According to ML-r2SCAN+SOC, NaCdPO4 in No. 11 has a VB spin splitting of 0.0 meV. According to ML-r2SCAN+SOC, Cu2Si6Mo3O19 in No. 107 has a VB spin splitting of 0.0 meV. According to ML-r2SCAN+SOC, BaSc3HCl12 in No. 9 has a VB spin splitting of 0.5 meV. At the ML-r2SCAN+SOC level, AgAuF4 in No. 15 shows a VB spin splitting of 0.0 meV. At the ML-r2SCAN+SOC level, KBi(SO4)2 in No. 11 shows a VB spin splitting of 0.0 meV. At the ML-r2SCAN+SOC level, CsK(OH)I in No. 11 shows a VB spin splitting of 0.0 meV. At the ML-r2SCAN+SOC level, Ni3As2S8 in Fdd2 shows a VB spin splitting of 1.0 meV. At the ML-r2SCAN+SOC level, K4OTe in Cmcm shows a VB spin splitting of 0.0 meV. At the ML-r2SCAN+SOC level, C4H14F2O7S2Zn in No. 2 shows a VB spin splitting of 0.0 meV. According to ML-r2SCAN+SOC, RbBa3ZnAs3O13 in No. 1 has a VB spin splitting of 0.2 meV. At the ML-r2SCAN+SOC level, HfMoO5 in No. 37 shows a VB spin splitting of 0.4 meV. At the ML-r2SCAN+SOC level, CsTl2SmBr6 in No. 146 shows a VB spin splitting of 12.6 meV. According to ML-r2SCAN+SOC, Sr5H10Ag2B4S2 in No. 13 has a VB spin splitting of 0.0 meV. At the ML-r2SCAN+SOC level, C13H14ClO5 in No. 2 shows a VB spin splitting of 0.0 meV. At the ML-r2SCAN+SOC level, Ba2Cd2O2SeTe in No. 156 shows a VB spin splitting of 0.0 meV. According to ML-r2SCAN+SOC, CsNa3B2H2O6 in P-1 has a VB spin splitting of 0.0 meV. At the ML-r2SCAN+SOC level, CsKPbF6 in No. 149 shows a VB spin splitting of 12.6 meV. According to ML-r2SCAN+SOC, CsBiMgBr6 in P312 has a VB spin splitting of 59.1 meV. According to ML-r2SCAN+SOC, ordered Ra2Sn0.5Si0.5S4 in No. 26 has a VB spin splitting of 0.3 meV. According to ML-r2SCAN+SOC, K3Y2GaS6 in No. 12 has a VB spin splitting of 0.0 meV. At the ML-r2SCAN+SOC level, KLiTlCl3 in No. 11 shows a VB spin splitting of 0.0 meV. At the ML-r2SCAN+SOC level, Li2ScZrSb8O15N in No. 5 shows a VB spin splitting of 0.2 meV. At the ML-r2SCAN+SOC level, Fr3TaF8 in No. 121 shows a VB spin splitting of 0.6 meV. At the ML-r2SCAN+SOC level, Ac2CuAs2O in C2/m shows a VB spin splitting of 0.0 meV. According to ML-r2SCAN+SOC, CaAg2Te2Se4S2 in No. 2 has a VB spin splitting of 0.0 meV. According to ML-r2SCAN+SOC, Ag6GeWSe8 in No. 186 has a VB spin splitting of 0.2 meV. According to ML-r2SCAN+SOC, Ag2Ba2B10O17(OH)2 in C2 has a VB spin splitting of 2.3 meV. According to ML-r2SCAN+SOC, BaSrCa2P2I2 in R3m has a VB spin splitting of 0.0 meV. At the ML-r2SCAN+SOC level, Sr3Ca4ThCr2N10 in No. 2 shows a VB spin splitting of 0.0 meV. At the ML-r2SCAN+SOC level, Ta4Rh5As5 in No. 2 shows a VB spin splitting of 1.3 meV. At the ML-r2SCAN+SOC level, BaMn2O2 in No. 141 shows a VB spin splitting of 0.0 meV. According to ML-r2SCAN+SOC, Rb2AsF in No. 63 has a VB spin splitting of 0.0 meV.